Estimates, from a fitted model

For each compound: ML-estimated volume per atom [Å³]; ML-estimated enthalpy of formation [eV per atom]; ML-estimated Debye temperature Θ_D [K]; ML-estimated thermal conductivity [W/(m K)]; ML-estimated shear modulus [gigapascals]
Ni0.24Li11.76La11Ge16: 21.5, -0.74, 320, 1.77, 42.7
Sn2BH9C [P21/c]: 12.33, 0.02, 220, 1.52, 7.1
HfIn5Ir: 21.4, -0.37, 210, 22.8, 43.4
Mn5SnB2O10: 11.15, -2.2, 470, 2.80, 50.0
TbAs4HO12: 12.77, -1.8, 380, 3.27, 34.9
IrH10C4SO2: 10.01, -0.32, 250, 2.01, 7.9
CsNdTa2O7: 15.26, -3.2, 350, 1.33, 60
MnC4Pd6 [Pnnm]: 12.61, 0.12, 260, 10.1, 42.9